Estimates for ideal, clean interfaces

| formula | functional | remark | work of separation [J/m²] |
|---|---|---|---|
| Im-3m Nb(110) on I-43d Y2C3(110) | ML-estimated r2SCAN+rVV10 | - | 3.14 |
| tetragonal KAlF$_4$(001) with a matlockite-type BaHCl(001) overlayer | ML-estimated r2SCAN+rVV10 | - | 0.08 |
| P42/mnm MoO2(101) on Pm-3m ZrIr3(110) | ML-estimated r2SCAN+rVV10 | - | 3.18 |
| cubic Laves phase YRh$_2$(110) with a bct In(001) overlayer | ML-estimated r2SCAN+rVV10 | - | 2.94 |
| cubic BAs(110) with a L12-ordered CuAu$_3$(110) overlayer | ML-estimated r2SCAN+rVV10 | this method failed a lab check: work of separation | 1.74 |
| cubic Nb$_3$Ge(100) with a tetragonal Mn$_2$Au(001) overlayer | ML-estimated r2SCAN+rVV10 | - | 3.59 |
| cubic ScAl$_3$(111) with a tetragonal Mo$_2$N(001) overlayer | ML-estimated r2SCAN+rVV10 | - | 2.92 |
| hexagonal BaAg$_5$(10$\bar{1}$0) with a cubic TiW(100) [bcc (100)] overlayer | ML-estimated r2SCAN+rVV10 | - | 2.7 |
| Im-3m Mo(110) on Fd-3m SrPd2(100) | ML-estimated r2SCAN+rVV10 | - | 3.04 |
| rhombohedral ZnTiO$_3$(0001) with a rhombohedral Fe$_2$O$_3$(0001) overlayer | ML-estimated r2SCAN+rVV10 | - | 1.84 |
| TiAl3-type NbGa$_3$(101) with an orthorhombic ZrSi(010) overlayer | ML-estimated r2SCAN+rVV10 | - | 2.82 |
| film of Ca(111) on ZnTiO$_3$(10$\bar{1}$4) | ML-estimated r2SCAN+rVV10 | this method failed a lab check: a work of adhesion's change between two substrates | 1.87 |
| B1 CdO(100) with a monoclinic Ni$_3$Sn$_4$(001) overlayer | ML-estimated r2SCAN+rVV10 | this method failed a lab check: work of separation | 1.11 |
| R-3m PtCoO2(0001) on Fd-3m TiW(111) [bcc (111)] | ML-estimated r2SCAN+rVV10 | - | 6.81 |
| tetragonal CuAu(101) with a cubic HoTl(100) overlayer | ML-estimated r2SCAN+rVV10 | - | 3.04 |
| rhombohedral Bi(01$\bar{1}$2) with a tetragonal TaAs(103) overlayer | ML-estimated r2SCAN+rVV10 | - | 0.78 |